Values estimated by a neural network for materials that may not exist (not first-principles results).

formula, symmetry, functional, "ε″ (interband, 1.5 eV)"
CuPd8Ga2, No. 12, ML-r2SCAN meta-GGA, 25
BaZn3GaFe9Au2, P4/nbm, ML-r2SCAN meta-GGA, 25
Zr12Ga8Ag6Bi9, P2/m, ML-r2SCAN meta-GGA, 25
Sc2Pd2Al, No. 71, ML-r2SCAN meta-GGA, 19
Ca2MgSb4Au3, P-4m2, ML-r2SCAN meta-GGA, 11
SbAuP, No. 62, ML-r²SCAN+rVV10, 21
Hf2NbZr, P4/mmm, ML-r2SCAN meta-GGA, 20
Pd3AuO2, No. 227, ML-r2SCAN meta-GGA, 14
ScNb2Sn2, No. 127, ML-r2SCAN meta-GGA, 24
RhZn4Pt, No. 216, ML-r2SCAN meta-GGA, 21
HfZr5Zn6, No. 65, ML-r2SCAN meta-GGA, 28
Gd2PtSn, P4/mmm, ML-r2SCAN meta-GGA, 22
Sr2Pt4Al3, No. 64, ML-r2SCAN meta-GGA, 22
YOs4Al12, No. 204, ML-r2SCAN meta-GGA, 14
YRh2Pd5, No. 71, ML-r2SCAN meta-GGA, 30
SrPd2Sb3, No. 63, ML-r2SCAN meta-GGA, 22